Crystal, Functional, Remark, Mass density (ρ) [g/cm3]
"melt-quenched amorphous Ga–Zn–O (34 at.% Ga, 7.5 at.% Zn and 58.5 at.% O)", ML-r²SCAN+rVV10, a learned potential made the glass, 5.2